Estimates from a network trained on simulations for possibly hypothetical materials (not first-principles results):

ML-HSE06 run on CrP3O9 (C2/c) finished: predicted band gap = 5.29 eV
ML-HSE06 run on CsIn(HPO4)2 (P-1) finished: predicted band gap = 6.20 eV
ML-HSE06 run on Rb6Mg4Tl2Se9S (C2/m) finished: predicted band gap = 1.94 eV
ML-HSE06 run on Zn2GaSbO6 (P21/c) finished: predicted band gap = 3.47 eV
ML-HSE06 run on Al₂BeSiN₄ (#31) finished: predicted band gap = 6.22 eV
ML-HSE06 run on PdTlNbSe₂O₈ (#36) finished: predicted band gap = 2.86 eV
ML-HSE06 run on AgK₂SbI₆ (#225) finished: predicted band gap = 1.19 eV
ML-HSE06 run on Ho₄Y₆N₅Cl₃O₅F₂ (#12) (remark: 4f levels left out) finished: predicted band gap = 3.18 eV